- a-Ta₀.₆Al₀.₄O₂.₁/gallium arsenide: ML-r2SCAN with hybrid band edges (remark: a learned potential made the glass; this method failed a lab check) conduction band lineup (Ta₀.₆Al₀.₄O₂.₁ measured from GaAs) 1.56 eV
- a-Si₀.₈P₀.₂O₂.₁/Ge₇Sn: ML-r2SCAN with hybrid band edges (remark: a learned potential made the glass; this method failed a lab check) conduction band lineup (Si₀.₈P₀.₂O₂.₁ measured from Ge₇Sn) 4.53 eV